ML estimates for possibly hypothetical materials.

amorphous Zr0.8Ga0.2O1.63N0.18/GaSb insulator-semiconductor interface by ML-r²SCAN with hybrid band edges (remark: a learned potential made the glass; this method failed a lab check) → conduction-edge offset (Zr0.8Ga0.2O1.63N0.18 relative to GaSb) 1.55 eV
amorphous Ti0.8La0.2O1.9/MoSe2 monolayer insulator-semiconductor interface by ML-r²SCAN with hybrid band edges (remark: a learned potential made the glass; this method failed a lab check) → conduction-edge offset (Ti0.8La0.2O1.9 relative to MoSe2) 0.70 eV
amorphous N0.6Zr0.4O2.3/4H-SiC insulator-semiconductor interface by ML-r²SCAN with hybrid band edges (remark: a learned potential made the glass; this method failed a lab check) → conduction-edge offset (N0.6Zr0.4O2.3 relative to 4H-SiC) 1.00 eV
amorphous Si0.9Al0.1O1.95/MoS2 monolayer insulator-semiconductor interface by ML-r²SCAN with hybrid band edges (remark: a learned potential made the glass; this method failed a lab check) → conduction-edge offset (Si0.9Al0.1O1.95 relative to MoS2) 3.09 eV
amorphous La0.8Ta0.2O1.7/Si insulator-semiconductor interface by ML-r²SCAN with hybrid band edges (remark: a learned potential made the glass; this method failed a lab check) → conduction-edge offset (La0.8Ta0.2O1.7 relative to Si) 1.87 eV
amorphous Ga0.9Nb0.1O1.6 on 4H-SiC by ML-r²SCAN with hybrid band edges (remark: a learned potential made the glass; this method failed a lab check) → conduction-edge offset (Ga0.9Nb0.1O1.6 relative to 4H-SiC) -0.67 eV
amorphous Al0.7Ca0.3O1.35 on InGaSb2 by ML-r²SCAN with hybrid band edges (remark: a learned potential made the glass; this method failed a lab check) → conduction-edge offset (Al0.7Ca0.3O1.35 relative to InGaSb2) 3.08 eV
amorphous Al0.6Sc0.4O1.5/InGaP2 insulator-semiconductor interface by ML-r²SCAN with hybrid band edges (remark: a learned potential made the glass; this method failed a lab check) → conduction-edge offset (Al0.6Sc0.4O1.5 relative to InGaP2) 2.26 eV
amorphous P0.8Ga0.2O2.3 on GaN by ML-r²SCAN with hybrid band edges (remark: a learned potential made the glass; this method failed a lab check) → conduction-edge offset (P0.8Ga0.2O2.3 relative to GaN) 4.30 eV
amorphous Hf0.6P0.4O1.6N0.4 on monolayer MoS2 by ML-r²SCAN with hybrid band edges (remark: a learned potential made the glass; this method failed a lab check) → conduction-edge offset (Hf0.6P0.4O1.6N0.4 relative to MoS2) 2.26 eV
amorphous P0.8Sc0.2O2.3 on Si3Ge by ML-r²SCAN with hybrid band edges (remark: a learned potential made the glass; this method failed a lab check) → conduction-edge offset (P0.8Sc0.2O2.3 relative to Si3Ge) 3.82 eV
amorphous Ge0.6Mg0.4O1.37N0.15/InGaAs2 insulator-semiconductor interface by ML-r²SCAN with hybrid band edges (remark: a learned potential made the glass; this method failed a lab check) → conduction-edge offset (Ge0.6Mg0.4O1.37N0.15 relative to InGaAs2) 1.72 eV
amorphous Si0.8Dy0.2O1.38N0.35/GaN insulator-semiconductor interface by ML-r²SCAN with hybrid band edges (remark: a learned potential made the glass; this method failed a lab check; 4f levels left out) → conduction-edge offset (Si0.8Dy0.2O1.38N0.35 relative to GaN) 3.10 eV
amorphous Al0.6Ta0.4O1.38N0.35 on Ge by ML-r²SCAN with hybrid band edges (remark: a learned potential made the glass; this method failed a lab check) → conduction-edge offset (Al0.6Ta0.4O1.38N0.35 relative to Ge) 1.79 eV
amorphous Si0.9Y0.1O1.95 on InGaSb2 by ML-r²SCAN with hybrid band edges (remark: a learned potential made the glass; this method failed a lab check) → conduction-edge offset (Si0.9Y0.1O1.95 relative to InGaSb2) 4.37 eV
amorphous Er0.5Al0.5O0.91N0.39/4H-SiC insulator-semiconductor interface by ML-r²SCAN with hybrid band edges (remark: a learned potential made the glass; this method failed a lab check; 4f levels left out) → conduction-edge offset (Er0.5Al0.5O0.91N0.39 relative to 4H-SiC) 0.26 eV